Surrogate-model predictions

{"formula": "Sb(0001)–rhenium trioxide-type ReO3(110) interface", "xc": "ML-estimated r²SCAN+rVV10", "remark": "this method has passed no lab check, and failed one on pairs that react", "reversible work per unit area to separate the interface into two free surfaces [J/m2]": 0.33}
{"formula": "Co(110) [Fm-3m]/Pd3S(111) [Cmcm]", "xc": "ML-estimated r²SCAN+rVV10", "work per unit area to separate the interface into two free surfaces [J/m2]": 3.23}
{"formula": "Ni(001) on TaC(110) (rock salt structure)", "xc": "ML-estimated r²SCAN+rVV10", "remark": "this method has passed no lab check, and failed one on pairs that react", "reversible work per unit area to separate the interface into two free surfaces [J/m2]": 4.76}
{"formula": "Immm Nb3B4(001) on P21/m HfSe3(001)", "xc": "ML-estimated r²SCAN+rVV10", "remark": "this method failed a lab check: work of separation", "work per unit area to separate the interface into two free surfaces [J/m2]": 2.73}
{"formula": "Fm-3m Au(111) on Pm-3m Ba3SnO(111)", "xc": "ML-estimated r²SCAN+rVV10", "work per unit area to separate the interface into two free surfaces [J/m2]": 2.08}
{"formula": "Cr2AlC(0001) [P6_3/mmc]/YNi2(110) [Fd-3m]", "xc": "ML-estimated r²SCAN+rVV10", "work per unit area to separate the interface into two free surfaces [J/m2]": 4.37}
{"formula": "I4/mmm VNi3(001) on I4/mmm NbPd3(101)", "xc": "ML-estimated r²SCAN+rVV10", "work per unit area to separate the interface into two free surfaces [J/m2]": 4.65}
{"formula": "Ca(111) [Fm-3m]/Os(10-10) [P6_3/mmc]", "xc": "ML-estimated r²SCAN+rVV10", "work per unit area to separate the interface into two free surfaces [J/m2]": 3.03}
{"formula": "V(100) [Im-3m]/LaRh2(111) [Fd-3m]", "xc": "ML-estimated r²SCAN+rVV10", "work per unit area to separate the interface into two free surfaces [J/m2]": 3.34}
{"formula": "NiMnSb(100) [F-43m]/LaOCl(001) [P4/nmm]", "xc": "ML-estimated r²SCAN+rVV10", "remark": "this method failed a lab check: work of separation", "work per unit area to separate the interface into two free surfaces [J/m2]": 0.77}
{"formula": "CuAl2(110) [I4/mcm]/Ag(100) [Fm-3m]", "xc": "ML-estimated r²SCAN+rVV10", "work per unit area to separate the interface into two free surfaces [J/m2]": 2.1}
{"formula": "LuMg(110) [Pm-3m]/NaInSe2(10-11) [R-3m]", "xc": "ML-estimated r²SCAN+rVV10", "remark": "this method failed a lab check: work of separation", "work per unit area to separate the interface into two free surfaces [J/m2]": 1.88}
{"formula": "BiOBr(001) [P4/nmm]/ZnGa2Se4(100) [I-4]", "xc": "ML-estimated r²SCAN+rVV10", "work per unit area to separate the interface into two free surfaces [J/m2]": 0.17}
{"formula": "SrGa4(103) [I4/mmm]/LaSe(100) [Fm-3m]", "xc": "ML-estimated r²SCAN+rVV10", "work per unit area to separate the interface into two free surfaces [J/m2]": 1.19}
{"formula": "R-3m BaSiF6(11-20) on Cmc21 Ge2ON2(100)", "xc": "ML-estimated r²SCAN+rVV10", "work per unit area to separate the interface into two free surfaces [J/m2]": 0.77}
{"formula": "TaN(10-11) [P-6m2]/CaNb2O6(100) [Pbcn]", "xc": "ML-estimated r²SCAN+rVV10", "remark": "this method failed a lab check: work of separation", "work per unit area to separate the interface into two free surfaces [J/m2]": 2.49}